Output of a DFT surrogate for known or invented materials

[an ML model of a dielectric-dependent hybrid + spin-orbit coupling] junction between Ba0.5Pb0.5HfO3 and SrHf0.25Ti0.75O3 on SrTiO3(001) (remark: this method failed a lab check): electron barrier from the first layer into the second = -0.72 eV
[an ML model of a dielectric-dependent hybrid + spin-orbit coupling] junction between Sr0.5Pb0.5Ti0.75Ge0.25O3 and strontium hafnate on Na0.5Ag0.5Ta0.5Nb0.5O3(001) (remark: this method failed a lab check): electron barrier from the first layer into the second = 2.25 eV
[an ML model of a dielectric-dependent hybrid + spin-orbit coupling] junction between lead metastannate and KTa0.75Sb0.25O3 on BaSn0.5Ti0.5O3(001) (remark: this method failed a lab check): electron barrier from the first layer into the second = 0.14 eV
[an ML model of a dielectric-dependent hybrid + spin-orbit coupling] junction between CaZr0.5Ge0.5O3 and Ba0.5Sr0.5TiO3 on SrTiO3(001) (remark: this method failed a lab check): electron barrier from the first layer into the second = -2.56 eV
[an ML model of a dielectric-dependent hybrid + spin-orbit coupling] junction between Ba0.5Pb0.5ZrO3 and NaTa0.5Sb0.5O3 on LaScO3(001) (remark: this method failed a lab check): electron barrier from the first layer into the second = -0.52 eV
[an ML model of a dielectric-dependent hybrid + spin-orbit coupling] β-Al1.5In0.5O3/β-AlGaO3 on β-Al0.25In0.5Ga1.25O3(010) (remark: this method failed a lab check): electron barrier from the first layer into the second = 0.13 eV
[an ML model of a dielectric-dependent hybrid + spin-orbit coupling] junction between lead titanate and La0.5Bi0.5Sc0.5Lu0.5O3 on La0.5Bi0.5Sc0.5Lu0.5O3(001) (remark: this method failed a lab check): electron barrier from the first layer into the second = 1.35 eV
[an ML model of a dielectric-dependent hybrid + spin-orbit coupling] junction between La0.5Y0.5Al0.75In0.25O3 and Ca0.5Pb0.5SnO3 on KNbO3(001) (remark: this method failed a lab check): electron barrier from the first layer into the second = -2.42 eV
[an ML model of a dielectric-dependent hybrid + spin-orbit coupling] β-Al0.75In0.5Ga0.75O3/β-Ga2O3 on β-Al0.75Ga1.25O3(010) (remark: this method failed a lab check): electron barrier from the first layer into the second = 0.11 eV
[an ML model of a dielectric-dependent hybrid + spin-orbit coupling] junction between β-(Al0.75In0.25)2O3 and β-Ga2O3 on β-AlIn0.25Ga0.75O3(001) (remark: this method failed a lab check): electron barrier from the first layer into the second = -0.78 eV
[an ML model of a dielectric-dependent hybrid + spin-orbit coupling] junction between PbHf0.25Sn0.75O3 and KTa0.25Nb0.75O3 on BiInO3(001) (remark: this method failed a lab check): electron barrier from the first layer into the second = -1.13 eV
[an ML model of a dielectric-dependent hybrid + spin-orbit coupling] junction between β-(In0.125Ga0.875)2O3 and β-AlIn0.25Ga0.75O3 on β-Al0.5Ga1.5O3(010) (remark: this method failed a lab check): electron barrier from the first layer into the second = 0.88 eV
[an ML model of a dielectric-dependent hybrid + spin-orbit coupling] junction between strontium titanate and Ca0.5Pb0.5Sn0.5Ti0.5O3 on Sr0.5Pb0.5HfO3(001) (remark: this method failed a lab check): electron barrier from the first layer into the second = 0.66 eV
[an ML model of a dielectric-dependent hybrid + spin-orbit coupling] junction between β-(In0.25Ga0.75)2O3 and β-AlIn0.25Ga0.75O3 on β-Ga2O3(010) (remark: this method failed a lab check): electron barrier from the first layer into the second = 1.13 eV
[an ML model of a dielectric-dependent hybrid + spin-orbit coupling] CaTiO3/KNbO3 on LaAlO3(001) (remark: this method failed a lab check): electron barrier from the first layer into the second = -0.99 eV
[an ML model of a dielectric-dependent hybrid + spin-orbit coupling] junction between SrHf0.5Ti0.5O3 and BaHf0.75Ti0.25O3 on LaYO3(001) (remark: this method failed a lab check): electron barrier from the first layer into the second = -0.15 eV
[an ML model of a dielectric-dependent hybrid + spin-orbit coupling] junction between β-(Al0.75Ga0.25)2O3 and β-AlGaO3 on β-Al0.5Ga1.5O3(001) (remark: this method failed a lab check): electron barrier from the first layer into the second = -0.39 eV
[an ML model of a dielectric-dependent hybrid + spin-orbit coupling] junction between NaTa0.5Nb0.5O3 and LaAl0.5Y0.5O3 on BaZrO3(001) (remark: this method failed a lab check): electron barrier from the first layer into the second = 2.90 eV
[an ML model of a dielectric-dependent hybrid + spin-orbit coupling] junction between lanthanum gallate and silver niobate on Ba0.5Sr0.5TiO3(001) (remark: this method failed a lab check): electron barrier from the first layer into the second = -2.54 eV
[an ML model of a dielectric-dependent hybrid + spin-orbit coupling] junction between β-(In0.125Ga0.875)2O3 and β-Al0.5In0.5GaO3 on β-Al0.25Ga1.75O3(−201) (remark: this method failed a lab check): electron barrier from the first layer into the second = 0.13 eV
[an ML model of a dielectric-dependent hybrid + spin-orbit coupling] junction between β-Al1.25In0.5Ga0.25O3 and β-Al1.5In0.25Ga0.25O3 on β-Ga2O3(−201) (remark: this method failed a lab check): electron barrier from the first layer into the second = 0.38 eV
[an ML model of a dielectric-dependent hybrid + spin-orbit coupling] junction between β-(Al0.25Ga0.75)2O3 and β-Al0.5In0.25Ga1.25O3 on β-Al0.75In0.25GaO3(001) (remark: this method failed a lab check): electron barrier from the first layer into the second = -0.19 eV
[an ML model of a dielectric-dependent hybrid + spin-orbit coupling] β-Al1.5Ga0.5O3/β-AlIn0.25Ga0.75O3 on β-Al1.5In0.5O3(−201) (remark: this method failed a lab check): electron barrier from the first layer into the second = -0.55 eV
[an ML model of a dielectric-dependent hybrid + spin-orbit coupling] PbZr0.5Ti0.5O3/Ba0.5Sr0.5HfO3 on Ba0.5Sr0.5ZrO3(001) (remark: this method failed a lab check): electron barrier from the first layer into the second = 1.70 eV
[an ML model of a dielectric-dependent hybrid + spin-orbit coupling] La0.5Bi0.5ScO3/BaTiO3 on LaYO3(001) (remark: this method failed a lab check): electron barrier from the first layer into the second = -1.23 eV
[an ML model of a dielectric-dependent hybrid + spin-orbit coupling] junction between K0.5Na0.5Ta0.75Sb0.25O3 and BiGaO3 on BiAl0.75Sc0.25O3(001) (remark: this method failed a lab check): electron barrier from the first layer into the second = 0.23 eV
[an ML model of a dielectric-dependent hybrid + spin-orbit coupling] junction between Y0.5Bi0.5ScO3 and silver niobate on PbSnO3(001) (remark: this method failed a lab check): electron barrier from the first layer into the second = -1.83 eV
[an ML model of a dielectric-dependent hybrid + spin-orbit coupling] junction between BaHf0.75Ge0.25O3 and SrZr0.75Hf0.25O3 on Ca0.5Pb0.5HfO3(001) (remark: this method failed a lab check): electron barrier from the first layer into the second = -0.03 eV
[an ML model of a dielectric-dependent hybrid + spin-orbit coupling] junction between Ba0.5Ca0.5Hf0.25Ti0.75O3 and calcium titanate on BaTiO3(001) (remark: this method failed a lab check): electron barrier from the first layer into the second = 0.16 eV
[an ML model of a dielectric-dependent hybrid + spin-orbit coupling] junction between Sr0.5Pb0.5SnO3 and calcium titanate on GdScO3(001) (remark: this method failed a lab check): electron barrier from the first layer into the second = -0.17 eV
[an ML model of a dielectric-dependent hybrid + spin-orbit coupling] junction between silver niobate and Ba0.5Ca0.5SnO3 on GdScO3(001) (remark: this method failed a lab check): electron barrier from the first layer into the second = 0.62 eV
[an ML model of a dielectric-dependent hybrid + spin-orbit coupling] NaNbO3/LaGa0.5Sc0.5O3 on NaNbO3(001) (remark: this method failed a lab check): electron barrier from the first layer into the second = 3.30 eV